Surrogate-model predictions

monoclinic HfO2 [P21/c], Lu atom occupying a Hf site paired with an extra, interstitial Na atom | estimated HSE06 | charge-neutral pair binding energy: 5.35 eV
4H-SiC [P63mc], B_Si-S_Si pair | ML-estimated HSE06 | binding energy (Fermi level at the conduction band's bottom): 0.33 eV